These calculated values have been blurred a little, so none is exact

{"compound": "4H-SiC", "system": "complex of fluorine substituting for carbon and nitrogen replacing a carbon atom", "method": "approximate HSE06", "binding energy of the +2 complex [eV]": -0.47}
{"compound": "HfO2", "space_group": "Pca21", "system": "substitutional La on the Hf sublattice next to La replacing a Hf atom", "method": "approximate HSE06", "neutral complex dissociation energy [eV]": 0.29}